At the ML-r2SCAN with hybrid band edges level, amorphous Ta0.7Y0.3O2.2 on InAs (remark: a learned potential made the glass; this method failed a lab check) shows a CBM of Ta0.7Y0.3O2.2 relative to InAs of 2.89 eV.

According to ML-r2SCAN with hybrid band edges, amorphous Ge0.6Ca0.4O1.6 on GaN (remark: a learned potential made the glass; this method failed a lab check) has a CBM of Ge0.6Ca0.4O1.6 relative to GaN of 1.27 eV.